# Output of a DFT surrogate for materials that may not exist (not calculations)

| crystal | symmetry | theory | E$_{f}$ [eV/atom] |
|---|---|---|---|
| CrGe$_{2}$SbTe$_{6}$ | P$\bar{1}$, triclinic | ML-r2SCAN+rVV10 | -0.16 |
| AgMnS | Pnma, orthorhombic | ML-r2SCAN | -0.50 |
| CaLa$_{7}$ | Fm$\bar{3}$m, cubic | ML-r2SCAN | 0.03 |
| Y$_{17}$Ga$_{3}$C$_{4}$O$_{5}$ | P3, trigonal | ML-r2SCAN | -1.40 |